Machine-learning estimates, not calculations

| compound | method | remark | work of separation [J/m²] |
|---|---|---|---|
| P4/mmm TiAl(110) on R-3m B13C2(0001) | surrogate r2SCAN+rVV10 | - | 3.93 |
| arsenic trisulfide (010) with a lanthanum monosulfide (100) overlayer | surrogate r2SCAN+rVV10 | this method failed a lab check: work of separation | 1.24 |
| Fm-3m Na2Se(110) on Pm-3m ScF3(110) | surrogate r2SCAN+rVV10 | - | 0.88 |
| iron (110) coating on corundum-structured gallium oxide (11−20) | surrogate r2SCAN+rVV10 | this method failed a lab check: a work of adhesion's change between two substrates | 2.15 |
| P21/m ZrTe3(10-1) on I-42d CaGeN2(110) | surrogate r2SCAN+rVV10 | this method failed a lab check: work of separation | 0.94 |
| YPt3 (100) with a cesium (100) overlayer | surrogate r2SCAN+rVV10 | - | 1.7 |
| Ni3Sn4 (001) with a zirconium monotelluride (10-10) overlayer | surrogate r2SCAN+rVV10 | - | 0.93 |
| Fm-3m K2Pt(111) on P63/mmc MoTe2(0001) | surrogate r2SCAN+rVV10 | - | 0.33 |
| Sr3BiN (110) with a hexagonal cadmium selenide (11-20) overlayer | surrogate r2SCAN+rVV10 | - | 0.88 |
| LiGa (110) with a Ti8C5 (01-12) overlayer | surrogate r2SCAN+rVV10 | - | 1.77 |
| yttrium phosphide (100) with an yttrium sesquicarbide (100) overlayer | surrogate r2SCAN+rVV10 | - | 1.38 |
| P4/mmm MnAl(201) on P63/mmc Ta2GaC(0001) | surrogate r2SCAN+rVV10 | - | 4.15 |
| cobalt(II,III) oxide (110) with a NbAu2 (11-20) overlayer | surrogate r2SCAN+rVV10 | this method failed a lab check: work of separation | 2.51 |
| YCu5 (0001) with a Pd3S (001) overlayer | surrogate r2SCAN+rVV10 | - | 3.24 |
| nickel monoaluminide (110) coating on bixbyite-structured indium oxide (110) | surrogate r2SCAN+rVV10 | this method failed a lab check: a work of adhesion's change between two substrates | 1.93 |
| tellurium dioxide (101) with a divanadium carbide (010) overlayer | surrogate r2SCAN+rVV10 | this method failed a lab check: work of separation | 3.62 |
| ScAlN2 (100) [wurtzite (11-20)] with a zinc aluminate (111) overlayer | surrogate r2SCAN+rVV10 | - | 3.15 |
| C2/m As2Te3(001) on Pmn21 Cu2ZnSiS4(010) | surrogate r2SCAN+rVV10 | - | 0.33 |
| Pm-3n W(100) on Im-3m V(110) | surrogate r2SCAN+rVV10 | - | 6.04 |
| terbium (10-10) with a BaAg2 (011) overlayer | surrogate r2SCAN+rVV10 | - | 1.35 |
| germanium selenide (100) with a nickel oxide (100) overlayer | surrogate r2SCAN+rVV10 | - | 0.73 |
| TmAu (110) with a ditantalum nitride (10-10) overlayer | surrogate r2SCAN+rVV10 | - | 3.06 |
| nickel ditelluride (0001) with an iron (110) overlayer | surrogate r2SCAN+rVV10 | - | 2.19 |
| BaNbO3 (100) with a palladium monotelluride (10-10) overlayer | surrogate r2SCAN+rVV10 | - | 1.24 |
| strontium orthotitanate (001) with a tungsten diselenide (0001) overlayer | surrogate r2SCAN+rVV10 | - | 0.41 |
| gold (100) with a NdMg2 (110) overlayer | surrogate r2SCAN+rVV10 | - | 2.96 |
| R-3m KYS2(10-14) on Fm-3m SnTe(110) | surrogate r2SCAN+rVV10 | - | 0.47 |
| Pm-3m ScPd3(111) on Pm-3m CoGa(110) | surrogate r2SCAN+rVV10 | - | 3.33 |
| lanthanum phosphide (100) with a molybdenum phosphide (10-11) overlayer | surrogate r2SCAN+rVV10 | this method failed a lab check: work of separation | 2.54 |
| niobium diantimonide (001) with a Ti2InN (0001) overlayer | surrogate r2SCAN+rVV10 | - | 3.98 |
| copper aluminum disulfide (110) with a hexagonal gallium nitride (11-20) overlayer | surrogate r2SCAN+rVV10 | - | 0.68 |
| lanthanum bismuthide (100) with a Zr2Ni (211) overlayer | surrogate r2SCAN+rVV10 | - | 1.85 |